These calculated values have been blurred a little, so none is exact

bixbyite Y2O3, complex of one Zr atom in place of a host Y atom and Zr on the Y sublattice at nearest-neighbour separation by approximate HSE06 -> CBM-referenced depth of ε(0/-1) 0.38 eV
Hf0.5Zr0.5O2 in hafnia's polar orthorhombic form, with Hf and Zr in alternate (001) planes, La_Zr-Sr_Hf pair by approximate HSE06 (remark: the host may rearrange around La_Zr–Sr_Hf(+2); the host may rearrange around La_Zr–Sr_Hf(+1)) -> thermodynamic +2/+1 level above the valence band 0.76 eV
bixbyite In2O3, Si on In's site next to W on In's site by approximate HSE06 -> binding energy for all-neutral constituents 0.57 eV
InGaZnO4 (P2/m), N_O-W_In complex, an ordered alloy by approximate HSE06 (remark: W_In(+3) may not be converged) -> binding energy with the Fermi level at mid-gap 0.88 eV
beta-Si3N4, N monovacancy and Ti substituting for Si on neighbouring sites by approximate HSE06 -> binding energy of the pair in charge state -1 2.14 eV
corundum (Al2O3), Zn_Al-V_Al pair by approximate HSE06 (remark: Zn_Al–v_Al(0) can rearrange into a lower defect; Zn_Al–v_Al can rearrange into a lower defect; the host may rearrange around v_Al(+1); v_Al can rearrange into a lower defect) -> pair binding energy (Zn_Al(-1) + v_Al(+1) → Zn_Al–v_Al(0)) 0.41 eV
diamond (C), complex of sulfur in place of one carbon atom and sulfur substituting for carbon by approximate HSE06 -> binding energy of the complex formed via S_C(-1) + S_C(0) → S_C–S_C(-1) 2.54 eV
4H-SiC, substitutional N on the C sublattice diffusing with a C vacancy, q = -1 by approximate r2SCAN -> long-range migration barrier (within the (0 0 1) plane) 3.94 eV
quartz (SiO2) (P3221), substitutional F on the O sublattice next to a Zr_Si substitution by approximate HSE06 -> binding energy at E_F = mid-gap 0.97 eV
wurtzite BeO, Li on Be's site next to a vacancy of O by approximate HSE06 (remark: some electrons of Li_Be–v_O(-4) may be the host's own; Li_Be–v_O(-4) has rearranged away from the named sites; Li_Be–v_O(-4) may not be converged; v_O(-3) has rearranged away from the named sites) -> stabilization energy of the pair in Li_Be(-1) + v_O(-3) → Li_Be–v_O(-4) -2.03 eV
monoclinic HfO2, extra, interstitial H atom paired with an extra, interstitial N atom by approximate HSE06 (remark: H_i–N_i can rearrange into a lower defect; N_i can rearrange into a lower defect) -> binding energy with pair and constituents neutral 4.54 eV
bulk hexagonal BN, 1NN complex of Al occupying one B site with Si on the B sublattice by approximate HSE06 -> binding energy with the Fermi level at the valence band's top 0.5 eV
cassiterite (SnO2), Sb in place of one Sn atom next to Zn in place of one Sn atom by approximate HSE06 -> transition level above valence band (+2/+1) 0.33 eV
wurtzite GaN (P63mc), Sc replacing a Ga atom next to interstitial N by approximate HSE06 -> binding energy of the pair in charge state -1 0.89 eV
hexagonal GeO2, oxygen vacancy paired with interstitial hydrogen by approximate HSE06 (remark: v_O–H_i(+3) may not be converged) -> ε(+3/+1) referenced to the valence band edge 2.41 eV
fluorite CaF2, complex of the O_F substitutional defect and the Ca monovacancy at nearest-neighbour separation by approximate HSE06 (remark: O_F–v_Ca(-3) may not be converged; O_F–v_Ca can rearrange into a lower defect) -> pair binding energy (O_F(-1) + v_Ca(-2) → O_F–v_Ca(-3)) -1.82 eV
diamond cubic Si, C_Si-C_Si complex by approximate HSE06 -> binding energy of the -2 complex -0.86 eV
hexagonal La2O3, interstitial Si atoms in the +4 charge state by approximate r2SCAN (remark: The lowest form's or the saddle's largest moves, in the smaller cell and then in HSE06, add up to over 0.8 Å, so HSE06's value is less sure) -> migration barrier (within the (0 0 1) plane) 2.34 eV
TiO2 (I41/amd), interstitial aluminum diffusion, anatase, charge +3 by approximate r2SCAN -> diffusion barrier (in all three dimensions) 1.22 eV
GaAs (F-43m), Al on the Ga site paired with a Ga vacancy carrying total charge -3, zinc-blende by approximate r2SCAN -> rate-limiting migration barrier (in all three dimensions) 2.24 eV
BAs (F-43m), As-site P with an adjacent As vacancy [-1], zinc-blende, unpaired electrons: 2 by approximate r2SCAN (remark: In r2SCAN the search met a form with two or more host atoms on other elements' sites, 4.1 eV under the path's top) -> migration barrier (in all three dimensions) 6.55 eV
ZnTe (F-43m), interstitial Ti diffusion, zinc-blende, charge +2, unpaired electrons: 2 by approximate r2SCAN -> migration barrier (in all three dimensions) 1.17 eV
CuAu-I ordered InGaAs2, Si on the In site next to interstitial H, an ordered alloy by approximate HSE06 -> energy of the +2/0 transition above the valence band top 0.01 eV
zinc-blende CdTe, As on Te's site by approximate HSE06 (remark: the host may rearrange around As_Te(+1)) -> transition level above valence band (+1/-1) 0.06 eV